Compound & Symmetry & Method & Polaron effective mass m*$_p$ (electron) [m₀] \\
\hline
DyAsO4 & I41/amd & ML-r2SCAN & 0.7 \\